Estimates, from a fitted model

For each compound: ML-estimated Young modulus [gigapascals]; ML-estimated thermal conductivity λ [W m⁻¹ K⁻¹]; ML-estimated bulk modulus B [GPa]
Ti₀.₉₃V₀.₀₇C is 459, 32.1, 247
Mg₀.₉₇Rh₀.₀₃ (P6₃/mmc, No. 194) is 51, 73, 39.0
AgRh is 152, 58, 165
Hf₀.₆Ti₀.₄N₀.₉₈ is 425, 43.6, 269